Estimated by a model fitted to DFT

Within ML-estimated r²SCAN+rVV10, P4/mbm Nb3Si2(111) on P-3m1 SiTe2(01-11) is found to have an ideal work of separation of 3 J/m^2.
a hexagonal Hf5Ge3(0001)/cubic Ba3SnO(111) stack was studied in ML-estimated r²SCAN+rVV10, where its ideal work of separation equals 2.3 J/m^2.
Within ML-estimated r²SCAN+rVV10, a cubic Mg3NF3(100)/matlockite-type NdOCl(001) stack is found to have an ideal work of separation of 0.5 J/m^2.
Within ML-estimated r²SCAN+rVV10, a B2 SmRh(110)/TaN(10-11) (P-6m2) stack is found to have an ideal work of separation of 3.5 J/m^2.
Within ML-estimated r²SCAN+rVV10, a rhombohedral LaAlO3(11-20)/cubic TbNiSb(110) stack is found to have an ideal work of separation of 1.5 J/m^2.
Within ML-estimated r²SCAN+rVV10, a hexagonal WC(10-10)/cubic ErSb(100) stack is found to have an ideal work of separation of 2.1 J/m^2.
Within ML-estimated r²SCAN+rVV10, Fm-3m LaMg3(110) on P63/mmc Be(10-10) is found to have an ideal work of separation of 2.4 J/m^2.
Within ML-estimated r²SCAN+rVV10, a hexagonal TiSe(10-10)/cubic HoTe(100) stack is found to have an ideal work of separation of 0.8 J/m^2.
Within ML-estimated r²SCAN+rVV10, a L12 ThRh3(110)/tetragonal LaCuOS(102) stack (remark: this method failed a lab check: work of separation) is found to have an ideal work of separation of 1.9 J/m^2.
CoAl(110) deposited on rutile-structured GeO2(110) was studied in ML-estimated r²SCAN+rVV10 (remark: this method failed a lab check: a work of adhesion's change between two substrates), where its ideal work of separation equals 1.8 J/m^2.
Within ML-estimated r²SCAN+rVV10, Ce(001) deposited on anatase-structured TiO2(001) (remark: this method failed a lab check: a work of adhesion's change between two substrates) is found to have an ideal work of separation of 2.6 J/m^2.